Surrogate-model predictions

At the estimated HSE06 level, a nearest-neighbor V_O–Te_O pair in IGZO (InGaZnO4) (No. 10) (modeled as an ordered alloy) shows an E_bind (Te_O (q = 0) + V_O (q = +2) -> (Te_O-V_O) (q = +2), > 0 is attractive) of 0.8 eV.
According to surrogate HSE06, a nearest-neighbor Ta_Hf–Be_Zr pair in HZO (HfZrO4) (No. 7) (modeled as an ordered alloy) has an E_bind (Be_Zr (q = -2) + Ta_Hf (q = -3) -> (Be_Zr-Ta_Hf) (q = -5), > 0 is attractive) of -0.42 eV.
At the surrogate HSE06 level, a nearest-neighbor O_P–B_In pair in ZB indium phosphide shows an E_bind (B_In (q = 0) + O_P (q = 0) + e⁻ -> (B_In-O_P) (q = -1), > 0 is attractive) of 0.42 eV.
According to ML-HSE06, a nearest-neighbor Zr_B–C_As pair in cubic boron arsenide has an E_bind (C_As (q = -1) + Zr_B (q = +1) -> (C_As-Zr_B) (q = 0), > 0 is attractive) of 1.2 eV.